Neural-network predictions for materials that may not exist (not simulated directly)

## Ca24HfSi3O32 [P1]
ML-r²SCANh results
estimated band gap: 5.04 eV

## SbTe5Tl2 [Cm, #8]
ML-r²SCAN+rVV10 results
formation energy: -0.14 eV per atom

## glassy SiScOxNy (Si:Sc = 97:3, O:N = 88:12)
ML-HSE06 hybrid DFT results
remark: a learned potential made the glass
estimated gap with tail states: 4.99 eV

## In8S3Te12 [C2/c, #15]
ML-r2SCAN meta-GGA results
remark: without LO-TO splitting
highest zone-center phonon: 293 cm⁻¹

## P2Ru [C2/m, #12], (20-1) facet
ML-r2SCAN meta-GGA results
surface energy: 1.56 J/m²

## GaSnTaO6 [P21/c]
ML-r2SCAN meta-GGA results
mean linear thermal expansion at 300 K: 4.6 ppm/K

## Na5O5Ta [C2/c, #15]
ML-r2SCAN meta-GGA results
static dielectric constant: 7.2

## GeSi4Cl2 [Cm], (010) surface, from the bulk band edges
ML-HSE06 hybrid DFT results
ionization energy: 5.60 eV

## glassy Al0.72Si0.23Sc0.05O1.615
an ML model of a learned potential results
density: 2.79 g/cm³

## CoFeLiMnO6 [P-1, #2]
ML-r²SCAN+U results
hole mass: 3.6 m_e

## junction between Ba0.5Pb0.5TiO3 and K0.5Ag0.5NbO3 grown on SrTiO3(001)
an ML model of a dielectric-dependent hybrid with spin–orbit coupling results
remark: this method failed a lab check
electron barrier from the first layer into the second: -0.45 eV

## BeCd3S4 [P-43m, #215], (110) facet
ML-RPBE results
adsorption energy of H by RPBE: 1.19 eV

## C14H14N4O3 [P-1, #2], neutral oxygen vacancy, oxygen-rich environment
ML-r2SCAN meta-GGA results
formation energy: 1.75 eV

## O3Sb2 [Ia-3, #206], V_Sb migration, ion charge: 3, path: the easiest
ML-HSE06 on a learned potential's paths results
migration barrier: 1.01 eV

## glassy Al9As19Ge48S24
ML-HSE06 hybrid DFT results
remark: a learned potential made the glass
estimated gap without tail states: 1.78 eV

## 1L-BiOBr/IrTe2
ML-r²SCAN+rVV10 with HSE06 band edges results
remark: this method failed a lab check
electron barrier: 0.17 eV

## glassy Al0.54Ba0.46O1.27
ML-r²SCAN+rVV10 results
remark: a learned potential made the glass
density: 4.35 g/cm³

## melt-quenched amorphous Fe65P9Sc11Si15
ML-r2SCAN meta-GGA results
remark: a learned potential made the glass
density: 6.14 g/cm³

## 1L-WSSe (S side down)/Zn (0001)
ML-r²SCAN+rVV10 with HSE06 band edges results
remark: this method failed a lab check
electron barrier: 0.37 eV

## junction between AlAs0.3125Sb0.6875 and CdS0.6875Te0.3125 grown on ZnTe(001)
ML-HSE06 with spin–orbit coupling results
remark: this method failed a lab check
electron barrier from the first layer into the second: -0.96 eV

## CuMnIrS4 [Imma]
ML-r2SCAN meta-GGA results
plasma frequency: 1.20 eV

## As2Ga3NiTe2 [P-4m2, #115], arsenic on the tellurium site, under the most favorable growth conditions for the defect
ML-r²SCAN+rVV10 with HSE06 band edges results
remark: further charges may be stable
formation energy with Fermi level in mid gap: 0.17 eV

## (Rb,Lu)O_x-inserted amorphous SiO2/HfO2 (inserted cations: 75% Rb, 25% Lu)
ML-r2SCAN meta-GGA results
remark: a learned potential made the glass; this method failed a lab check; the HfO2 is largely crystalline
threshold shift: -1.687 V

## Zn (0001)/TiO2 (001) (brookite structure) interface
ML-r²SCAN+rVV10 with HSE06 band edges results
electron barrier: 0.42 eV

## O6RuScSr2 [C2, #5]
ML-r2SCAN meta-GGA results
hole mass: 3.14 m_e

## δ-NbN (100)/ZrB12 (100) interface
ML-r²SCAN+rVV10 results
remark: this method failed a lab check
work of separation: 2.84 J/m²

## junction between In0.375Ga0.625As0.875Sb0.125 and In0.5625Ga0.4375As grown on GaSb(001)
ML-HSE06 with spin–orbit coupling results
remark: this method failed a lab check
hole barrier from the first layer into the second: 0.14 eV

## BrCs5F4 [C2/m, #12]
ML-r²SCAN+rVV10 results
electron effective mass: 0.45 electron masses

## glassy Sn0.43Ga0.32In0.25O1.71
ML-r²SCAN+rVV10 results
remark: a learned potential made the glass
density: 6.34 g/cm³

## junction between GaAs0.4375Sb0.5625 and In0.625Al0.0625Ga0.3125As0.75Sb0.25 grown on InP(001)
ML-HSE06 with spin–orbit coupling results
remark: this method failed a lab check
electron barrier from the first layer into the second: -0.43 eV

## LaNO5Y2Zr [P-6m2, #187]
ML-r2SCAN meta-GGA results
estimated band gap: 2.31 eV

## CaMg3P4Si [I4_1/a, #88], magnesium vacancy, under the most favorable growth conditions for the defect
ML-r²SCAN with HSE06 band edges results
remark: further charges may be stable
formation energy with Fermi level in mid gap: 1.75 eV